Values estimated by a neural network for possibly hypothetical materials (not calculations).

Im-3m Li(110) on P63/mmc CrSb(10-10) | ML-r2SCAN+rVV10 (remark: this method failed a lab check) | work of separation 1.89 J/m²
cubic NiMnSb(110) on a cubic Y$_3$Al$_5$O$_{12}$(110) substrate | ML-r2SCAN+rVV10 (remark: this method failed a lab check) | work of separation 1.47 J/m²
tetragonal MgF$_2$(110) on an orthorhombic SrGd$_2$O$_4$(100) substrate | ML-r2SCAN+rVV10 (remark: this method failed a lab check) | work of separation 0.76 J/m²
cubic SrF$_2$(111) on a hexagonal WSe$_2$(0001) substrate | ML-r2SCAN+rVV10 (remark: this method failed a lab check) | work of separation 0.26 J/m²
cubic Co$_2$MnGa(110) on a tetragonal MgAs$_4$(100) substrate | ML-r2SCAN+rVV10 (remark: this method failed a lab check) | work of separation 1.84 J/m²
I41/amd Sn(101) on P-62m Pd2Si(0001), fit 3 | ML-r2SCAN+rVV10 (remark: this method failed a lab check) | work of separation 2.15 J/m²
rhombohedral KHoS$_2$(10-14) on a cubic BaSnO$_3$(110) substrate, lattice match 2 | ML-r2SCAN+rVV10 (remark: this method failed a lab check) | work of separation 0.84 J/m²
orthorhombic BaSi$_2$O$_5$(100) on a monoclinic NbAs$_2$(001) substrate, lattice match 2 | ML-r2SCAN+rVV10 (remark: this method failed a lab check) | work of separation 0.84 J/m²
monoclinic Ni$_3$Sn$_4$(100) on a rhombohedral Bi$_2$Te$_3$(0001) substrate | ML-r2SCAN+rVV10 (remark: this method failed a lab check) | work of separation 1.28 J/m²
fcc Pt(111) on an orthorhombic TiSi(001) substrate, lattice match 4 | ML-r2SCAN+rVV10 (remark: this method failed a lab check) | work of separation 4.62 J/m²
orthorhombic Sb$_2$S$_3$(100) on a rhombohedral Bi(0001) substrate | ML-r2SCAN+rVV10 (remark: this method failed a lab check) | work of separation 0.31 J/m²
I-4 InPS4(100) on R-3m NaInSe2(10-14) | ML-r2SCAN+rVV10 (remark: this method failed a lab check) | work of separation 0.23 J/m²
hexagonal Ti(10-10) on a tetragonal Ca$_4$As$_2$O(001) substrate | ML-r2SCAN+rVV10 (remark: this method failed a lab check) | work of separation 1.67 J/m²
hexagonal Ti$_2$InN(0001) on a trigonal La$_2$O$_3$(01-11) substrate | ML-r2SCAN+rVV10 (remark: this method failed a lab check) | work of separation 1.89 J/m²
P63/mmc Zn(0001) on I222 Ag2BaSnS4(001) | ML-r2SCAN+rVV10 (remark: this method failed a lab check) | work of separation 0.51 J/m²
orthorhombic BaSiO$_3$(001) on a tetragonal Ba$_2$ZrO$_4$(001) substrate | ML-r2SCAN+rVV10 (remark: this method failed a lab check) | work of separation 0.81 J/m²
F-43m AlSb(100) on Fm-3m K2O(110) | ML-r2SCAN+rVV10 (remark: this method failed a lab check) | work of separation 1.51 J/m²
hexagonal Zr(0001) on an orthorhombic Rb$_2$PtS$_2$(011) substrate | ML-r2SCAN+rVV10 (remark: this method failed a lab check) | work of separation 1.20 J/m²
Pca21 ZrO2(100) on P63/mmc MoSe2(0001) | ML-r2SCAN+rVV10 (remark: this method failed a lab check) | work of separation 0.38 J/m²
rhombohedral Sb$_2$TeSe$_2$(0001) on an orthorhombic Cu$_3$Sn(001) substrate | ML-r2SCAN+rVV10 (remark: this method failed a lab check) | work of separation 0.56 J/m²
tetragonal AlInP$_2$(100) [zincblende (110)] on a hexagonal MoS$_2$(0001) substrate | ML-r2SCAN+rVV10 (remark: this method failed a lab check) | work of separation 0.25 J/m²
orthorhombic Zr$_2$Se(010) on a cubic Mg$_2$Ge(110) substrate | ML-r2SCAN+rVV10 (remark: this method failed a lab check) | work of separation 1.91 J/m²
P3221 SiO2(10-10) on Pm-3m BaSnO3(100) | ML-r2SCAN+rVV10 (remark: this method failed a lab check) | work of separation 2.66 J/m²
trigonal AlPO$_4$(0001) on a rhombohedral Ca$_2$PI(0001) substrate | ML-r2SCAN+rVV10 (remark: this method failed a lab check) | work of separation 0.46 J/m²